Bi2W3O12 [C2/c] was studied in ML-r2SCAN shifted to the HSE06 gap, where its birefringence at 589 nm equals 0.106.
Within ML-r2SCAN+U+rVV10 shifted to the HSE06 gap, CoNpF6 [R-3m] is found to have a birefringence at 589 nm of 0.033.
Within ML-r2SCAN+rVV10 shifted to the HSE06 gap, the thallium gallium bromide TlGaBr3 [P2_1/c] is found to have a birefringence at 589 nm of 0.041.
Within ML-r2SCAN+rVV10 shifted to the HSE06 gap, GdSeBr [Pmmn] is found to have a birefringence at 589 nm of 0.233.
Within an ML model of an independent-particle absorption spectrum (r2SCAN, shifted to HSE06's gap), Mn3Ga15Ge2Bi10Se10 [P-4m2] is found to have a birefringence at 589 nm of 0.250.
the potassium cobalt selenide KCoSe2 [C2/c] was studied in ML-r2SCAN+rVV10 shifted to the HSE06 gap, where its birefringence at 589 nm equals 1.20.
the scandium titanium vanadium oxide ScTiVO4 [P4_1] was studied in ML-r2SCAN+U shifted to the HSE06 gap, where its birefringence at 589 nm equals 0.26.
CdCs2SbCl4 [P2/m] was studied in ML-r2SCAN+rVV10 shifted to the HSE06 gap, where its birefringence at 589 nm equals 0.37.
Within ML-r2SCAN shifted to the HSE06 gap, the cadmium calcium tungsten nitride Cd2CaWN4 [Pmmn] is found to have a birefringence at 589 nm of 0.132.
Within ML-r2SCAN shifted to the HSE06 gap + spin-orbit coupling, the francium lithium magnesium sulfide FrLiMgS2 [I-4m2] is found to have a birefringence at 589 nm of 0.0184.
Pb4BiTe2Br [P-1] was studied in ML-r2SCAN shifted to the HSE06 gap + spin-orbit coupling, where its birefringence at 589 nm equals 0.44.
NaNi2IO6 [R-3] was studied in ML-r2SCAN+U shifted to the HSE06 gap, where its birefringence at 589 nm equals 0.092.
CsUPO6 [P2_1/c] was studied in ML-r2SCAN shifted to the HSE06 gap, where its birefringence at 589 nm equals 0.058.
Within ML-r2SCAN+rVV10 shifted to the HSE06 gap, C8Cl6O5Zn [Pca2_1] is found to have a birefringence at 589 nm of 0.218.
the potassium magnesium lanthanum oxide KMgLaO3 [Immm] was studied in ML-r2SCAN+U, where its birefringence at 589 nm equals 0.079.
the actinium manganese vanadium oxide AcMnVO6 [Cc] was studied in ML-r2SCAN+U shifted to the HSE06 gap, where its birefringence at 589 nm equals 0.159.